Estimates, from a fitted model

# ML-estimated heat of formation [eV atom⁻¹]; ML-estimated average volume per atom [Å³]; ML-estimated linear coefficient of thermal expansion [10⁻⁶ K⁻¹]
zirconium(II) fluoride | -3.28, 13.1, 11.7
Cd2Si | 0.02, 22, 16.2
Sr0.96Nd0.04Rh2 | -0.29, 19.2, 12.6
Ge3Ta5 | -0.40, 16.5, 8.5
Na2Si4O9 | -2.97, 10.7, 10.2
Ge16S7 | -0.21, 21, 15.6
Ce6S5 | -2.15, 25, 12.1
MnPt2 | -0.41, 14.7, 10.5